{"compound": "Ra2EuSbO6", "space_group": "Fm-3m", "method": "ML-r²SCAN", "normal-incidence reflectivity from ε∞": 0.13}
{"compound": "Pt21Mo2Ag5Nb", "space_group": "P-1, No. 2", "method": "ML-r²SCAN", "universal anisotropy index A^U": 0.4}
{"compound": "Ru6V5Sc", "space_group": "Cmmm, No. 65", "method": "ML-r²SCAN", "Im ε_inter at ħω = 3 eV": 31}
{"compound": "Ir3Cr", "space_group": "Pm-3m, No. 221", "method": "ML-r²SCAN", "vib. free energy (298 K) [meV atom⁻¹]": -18}
{"compound": "Cs2Li4V2CoCl12", "space_group": "Pnma", "system": "at 300 K", "method": "ML-r2SCAN+U", "LTC along the c-axis [W/(m·K)]": 0.7}
{"compound": "Hg4Hf6C5", "space_group": "P-3m1, No. 164", "method": "ML-r²SCAN", "plasmonic quality factor −ε1/ε2 at 633 nm": 0.2}
{"compound": "Cu4TiSe4", "space_group": "P-43m", "method": "ML-HSE", "predicted minimum direct energy gap [eV]": 2.4}
{"compound": "Ba2LaSi6Pd15", "space_group": "Immm, No. 71", "method": "ML-r²SCAN", "square root of the mean-square Fermi velocity [×10⁵ m/s]": 3.7}
{"compound": "GaIrCa2", "space_group": "R3m, No. 160", "method": "ML-r2SCAN+rVV10", "R(650 nm) [%]": 45}
{"compound": "ThSi2BN5", "space_group": "P4/nbm, No. 125", "method": "ML-r²SCAN", "predicted minimum direct energy gap [eV]": 2.8}
{"compound": "CuIrNi2", "space_group": "P4/mmm, No. 123", "method": "ML-r²SCAN", "spin polarization ratio at the Fermi level [%]": -27}
{"compound": "W2ErLiO8", "space_group": "P2/c, No. 13", "system": "300 K", "method": "ML-r²SCAN", "phononic thermal diffusivity [mm²/s]": 0.7}